orthorhombic ordered ScGa0.5Al1.5 [Pmm2]
functional: ML-DFT (r2SCAN)
predicted band gap: 0.0 eV

monoclinic TaHfCuTe5 [P21/m]
functional: ML-r²SCAN+rVV10
remark: without LO-TO splitting
highest zone-center phonon frequency: 213 cm⁻¹

LaInO3/CaSnO3 on LaInO3(001)
functional: an ML model of a dielectric-dependent hybrid with spin–orbit coupling
remark: this method failed a lab check
hole barrier from the first layer into the second: 0.8 eV

P4mm BaTiO3(110) on Imm2 SrSi6N8(100)
functional: ML-r²SCAN+rVV10 with HSE06 band edges
valence offset (film less substrate): -1.5 eV

triclinic AuBiPb2SrS5 [P-1], neutral sulfur vacancy defect, sulfur-rich environment
functional: ML-r²SCAN+rVV10
formation energy: 1.9 eV

tantalum yttrium zirconium oxide glass (Ta0.59Y0.23Zr0.18O2.18)
functional: ML-DFT (r2SCAN)
remark: a learned potential made the glass
static dielectric constant: 20

tetragonal Ni16Nb7Zr8Y [I4/mmm]
functional: ML-DFT (r2SCAN)
plasma frequency: 3.1 eV

TaPt2 on InAlAs2(001)
functional: ML-DFT (r2SCAN)
interface energy: 1.0 J/m²

cubic Ge [Fd-3m], interstitial carbon
functional: ML-hybrid DFT (HSE06)
remark: further charges may be stable
transition level above valence band (0/-1): 0.5 eV

(021) monoclinic WZn8Te7O32 surface [C2]
functional: ML-DFT (r2SCAN)
ionization potential: 7.5 eV

Ba7SrCaGe12O15(CN2)6N8 [P1]
functional: ML-PBE0
electronic permittivity: 3.2

rhombohedral Ag3La2Na3F12 [R3]
functional: ML-DFT (r2SCAN)
remark: without LO-TO splitting
highest zone-center phonon frequency: 413 cm⁻¹